Surrogate-model predictions

Within surrogate r²SCAN+rVV10, monoclinic Pt5Se4(001) grown on tetragonal Hf2Si(211) is found to have a work of separation of 2.63 J/m².

rhombohedral RbTmO2(10-14) grown on monoclinic Cu2GeS3(010) was studied in surrogate r²SCAN+rVV10, where its work of separation equals 0.82 J/m².

Pm-3m TmIn3(100) on Pa-3 ZnSe2(100) was studied in surrogate r²SCAN+rVV10 (remark: this method failed a lab check: work of separation), where its work of separation equals 2.25 J/m².

Within surrogate r²SCAN+rVV10, cubic HoHg(100) grown on hexagonal Zr(0001) is found to have a work of separation of 2.92 J/m².

orthorhombic YF3(010) grown on orthorhombic Rh2S3(010) was studied in surrogate r²SCAN+rVV10, where its work of separation equals 0.37 J/m².

Pm-3m HfRu(110) on P63/mcm Hf5Al3N(10-10) was studied in surrogate r²SCAN+rVV10, where its work of separation equals 4.51 J/m².

tetragonal Cu2CdGeTe4(110) grown on trigonal Li2CeP2(0001) was studied in surrogate r²SCAN+rVV10, where its work of separation equals 0.62 J/m².

Within surrogate r²SCAN+rVV10, Pm-3m YPt3(110) on Fddd TiSi2(001) is found to have a work of separation of 4.67 J/m².

Within surrogate r²SCAN+rVV10, hexagonal ZrTe(11-20) grown on orthorhombic Ca3SiO(110) (remark: this method failed a lab check: work of separation) is found to have a work of separation of 1.29 J/m².

hexagonal Re(0001) grown on rhombohedral Sb2TeSe2(0001) was studied in surrogate r²SCAN+rVV10 (remark: this method failed a lab check: work of separation), where its work of separation equals 1.47 J/m².

TiSi2(001) (Cmcm) grown on cubic Y2C3(110) was studied in surrogate r²SCAN+rVV10, where its work of separation equals 2.28 J/m².

Within surrogate r²SCAN+rVV10, cubic TiTc(100) grown on cubic RuSi(110) (remark: this method failed a lab check: work of separation) is found to have a work of separation of 4.87 J/m².

Within surrogate r²SCAN+rVV10, rhombohedral YOF(0001) grown on tetragonal Ca4As2O(001) is found to have a work of separation of 0.47 J/m².

monoclinic TaON(11-1) grown on trigonal SnS2(0001) was studied in surrogate r²SCAN+rVV10, where its work of separation equals 0.31 J/m².

Within surrogate r²SCAN+rVV10, P63/mmc Co(0001) on Pnna BiNbO4(110) (remark: this method failed a lab check: work of separation) is found to have a work of separation of 1.72 J/m².

I4/mcm Zr2Ni(110) on I-42m V3S(101) was studied in surrogate r²SCAN+rVV10, where its work of separation equals 3.66 J/m².

Within surrogate r²SCAN+rVV10, tetragonal CrO2(100) grown on cubic PtAl(110) is found to have a work of separation of 2.27 J/m².

tetragonal RuIn3(001) grown on cubic Ag2O(100) was studied in surrogate r²SCAN+rVV10, where its work of separation equals 2.74 J/m².

tetragonal ThCl4(101) grown on orthorhombic KCuO2(010) was studied in surrogate r²SCAN+rVV10, where its work of separation equals 0.19 J/m².

Within surrogate r²SCAN+rVV10, cubic Ag(100) grown on cubic ZrMo2(111) is found to have a work of separation of 3.01 J/m².

TaN(10-10) (P-62m) grown on orthorhombic LiC(101) was studied in surrogate r²SCAN+rVV10 (remark: this method failed a lab check: work of separation), where its work of separation equals 2.12 J/m².

Within surrogate r²SCAN+rVV10, cubic Al(111) grown on cubic NdMg2(111) is found to have a work of separation of 2.05 J/m².

orthorhombic Ni2Ge(001) grown on cubic LiBr(100) was studied in surrogate r²SCAN+rVV10 (remark: this method failed a lab check: work of separation), where its work of separation equals 0.85 J/m².

Ni(111) in contact with Si-terminated caesium chloride-type RuSi(111) was studied in surrogate r²SCAN+rVV10 (remark: this method has passed no lab check, and failed one on pairs that react), where its work of separation equals 4.02 J/m².